formula	symmetry	case	theory	surface energy per unit area [J/m2]
LiCeB12	Pmmm	(101) surface	ML-r2SCAN	1.96
orthorhombic K₂SnTe₂Se (110)	Cmc2₁, orthorhombic	-	ML-r²SCAN+rVV10	0.26
Li6Cd3Tl	P21/m	(101) surface	ML-r2SCAN	0.65
tetragonal gadolinium copper arsenide GdCuAs₂ (101)	P4/nmm, tetragonal	-	ML-r2SCAN	1.02